A fitted model's guesses for possibly hypothetical materials (not first-principles results):

With ML-r2SCAN+rVV10 with HSE06 band edges, we obtain for As(01-12)/monolayer HfS$_{2}$ (remark: this method failed a lab check) an n-SBH of 0.25 eV.
Calculations on Cu(110)/monolayer BiOBr with ML-r2SCAN+rVV10 with HSE06 band edges (remark: this method failed a lab check) yield an n-SBH of -0.58 eV.
With ML-r2SCAN+rVV10 with HSE06 band edges, we obtain for Os(0001)/monolayer SnO (remark: this method failed a lab check) an n-SBH of 1.72 eV.
Calculations on VSe$_{2}$/monolayer TiS$_{3}$ with ML-r2SCAN+rVV10 with HSE06 band edges (remark: this method failed a lab check) yield an n-SBH of 0.55 eV.
With ML-r2SCAN+rVV10 with HSE06 band edges, we obtain for Sb(01-12)/monolayer HfS$_{2}$ (remark: this method failed a lab check) an n-SBH of 0.25 eV.
With ML-r2SCAN+rVV10 with HSE06 band edges, we obtain for Cd(10-10)/monolayer TiS$_{3}$ (remark: this method failed a lab check) an n-SBH of 0.17 eV.
With ML-r2SCAN+rVV10 with HSE06 band edges, we obtain for monolayer SnO on CoSi2(110) (remark: this method failed a lab check) an n-SBH of 1.59 eV.
With ML-r2SCAN+rVV10 with HSE06 band edges, we obtain for monolayer HfSe2 on Ru(10-11) (remark: this method failed a lab check) an n-SBH of 0.29 eV.
Calculations on NbSe$_{2}$/monolayer PdSe$_{2}$ with ML-r2SCAN+rVV10 with HSE06 band edges (remark: this method failed a lab check) yield an n-SBH of 1.71 eV.
With ML-r2SCAN+rVV10 with HSE06 band edges, we obtain for Sn(100)/monolayer MoSi$_{2}$N$_{4}$ (remark: this method failed a lab check) an n-SBH of 0.44 eV.
With ML-r2SCAN+rVV10 with HSE06 band edges, we obtain for monolayer antimonene on Ta(100) (remark: this method failed a lab check) an n-SBH of 1.18 eV.
With ML-r2SCAN+rVV10 with HSE06 band edges, we obtain for NiTe$_{2}$/monolayer PdSe$_{2}$ (remark: this method failed a lab check) an n-SBH of 0.92 eV.